According to ML-r²SCAN+rVV10 shifted to the HSE06 gap, C8H6Cu2I2Os2 (P21/c) has an estimated absorption onset relative to the band gap of 0.136 eV.